ML estimates for real and hypothetical materials (not first-principles results)

formula & space group & case & method & energy to exchange two nearby atoms [eV] \\
\hline
Sn$_{4}$Cl$_{2}$OF$_{4}$ & P2$_{1}$/c & O–Sn antisite pair, charge: 0 & ML-r²SCAN & 4.2 \\
Ba2Pa2O7 & Imma & Pa and O on each other's sites, charge: 0 & ML-r²SCAN & 8.8 \\
RhMgY$_{4}$ & F-43m & Y–Mg antisite pair, charge: 0 & ML-r²SCAN & 1.0 \\
Sr2WO4S & Pna21 & W and S on each other's sites, charge: 0 & ML-r²SCAN & 9.1 \\